Machine-learning estimates, not calculations

compound	method	remark	work of separation W_sep [J/m²]
Pm-3m FeNi₃(100) on a P4/mmm CoPt(001) substrate	surrogate r2SCAN+rVV10	-	4.81
Sn(100)/NiGe(210) interface	surrogate r2SCAN+rVV10	this method has passed no lab check, and failed one on pairs that react	1.75
Im-3m Cs(110) on a Pnma Co₂Si(101) substrate	surrogate r2SCAN+rVV10	-	1.12
Fm-3m DyH2(110) on Fm-3m Pt(111)	surrogate r2SCAN+rVV10	-	3.43
P63/mmc Sm(0001) on Pbcm PbO(100)	surrogate r2SCAN+rVV10	this method failed a lab check: work of separation	0.93
P63/mmc AuSn(0001) on Pm-3n V3Si(111)	surrogate r2SCAN+rVV10	-	3.31
Pb(001)/ZrN(110) interface	surrogate r2SCAN+rVV10	this method has passed no lab check, and failed one on pairs that react	1.77
Fdd2 PtF4(100) on Fm-3m RbCl(100)	surrogate r2SCAN+rVV10	-	0.42
Pnma IrSi(101) on C2/c Y2SiO5(11-1)	surrogate r2SCAN+rVV10	this method failed a lab check: work of separation	1.31
Nb(110)/OsO₂(101) interface	surrogate r2SCAN+rVV10	this method has passed no lab check, and failed one on pairs that react	4.6
Li(110) on MgF2(100) (rutile structure)	surrogate r2SCAN+rVV10	this method failed a lab check: a work of adhesion's change between two substrates	0.6
Fm-3m DyH2(111) on R-3m AgScO2(01-12)	surrogate r2SCAN+rVV10	this method failed a lab check: work of separation	1.81